Surrogate-model predictions

Q: What does ML-predicted r²SCAN+rVV10 give for the Pm-3m HoRh(100)/P-3m1 ZrSe2(0001) interface (remark: this method failed a lab check: work of separation)?
A: The work of separation W_sep is 1.89 J/m².

Q: What does ML-predicted r²SCAN+rVV10 give for Pm-3m HfIr3(111) on P4/nmm PrOCl(001) (remark: this method failed a lab check: work of separation)?
A: The work of separation W_sep is 0.79 J/m².

Task: estimate the ML-predicted r²SCAN+rVV10 result for the Pm-3m FeCo(110)/R-3 Mo3Te4(01-12) interface.
Answer: work of separation W_sep 1.49 J/m²

Task: estimate the ML-predicted r²SCAN+rVV10 result for the P6_3/m Ti3Se4(10-10)/Fm-3m Li2S(110) interface (remark: this method failed a lab check: work of separation).
Answer: work of separation W_sep 0.72 J/m²

Q: What does ML-predicted r²SCAN+rVV10 give for P21/m PbTi3O7(001) on Fm-3m Cs2ZrCl6(111)?
A: The work of separation W_sep is 0.46 J/m².

Q: What does ML-predicted r²SCAN+rVV10 give for the Nb2O5(110) (B-type pentoxide structure)–Be(0001) interface (remark: this method failed a lab check: a work of adhesion's change between two substrates)?
A: The work of separation W_sep is 1.1 J/m².

Q: What does ML-predicted r²SCAN+rVV10 give for the P4/nmm ZrSiSe(001)/Pm-3m NbIr3(100) interface?
A: The work of separation W_sep is 2.05 J/m².

Task: estimate the ML-predicted r²SCAN+rVV10 result for P21/m Nb2Se3(10-1) on I41md NbAs(001).
Answer: work of separation W_sep 2.57 J/m²

Q: What does ML-predicted r²SCAN+rVV10 give for the Fm-3m Rb2O(110)/P-4m2 Ga2AsP(112) [zincblende (110)] interface?
A: The work of separation W_sep is 0.59 J/m².

Task: estimate the ML-predicted r²SCAN+rVV10 result for the Cmcm ZrSi(111)/Pnnm FeP2(010) interface (remark: this method failed a lab check: work of separation).
Answer: work of separation W_sep 2.79 J/m²

Q: What does ML-predicted r²SCAN+rVV10 give for Im-3m W(100) on I41/amd Sn(100)?
A: The work of separation W_sep is 3.58 J/m².

Q: What does ML-predicted r²SCAN+rVV10 give for the Pnma Fe3C(010)/Fm-3m Au(110) interface?
A: The work of separation W_sep is 3.54 J/m².

Q: What does ML-predicted r²SCAN+rVV10 give for the Fm-3m PmPo(100)/Fd-3m YIr2(111) interface?
A: The work of separation W_sep is 2.19 J/m².

Task: estimate the ML-predicted r²SCAN+rVV10 result for the P-3m1 Zr5Te6(10-11)/Fm-3m SrF2(110) interface (remark: this method failed a lab check: work of separation).
Answer: work of separation W_sep 0.55 J/m²

Q: What does ML-predicted r²SCAN+rVV10 give for the P6/mmm BaAg5(10-10)/P6/mmm VB2(10-12) interface?
A: The work of separation W_sep is 2.5 J/m².

Q: What does ML-predicted r²SCAN+rVV10 give for the Pm-3m ScAl3(111)/Fm-3m Pd(110) interface?
A: The work of separation W_sep is 4.29 J/m².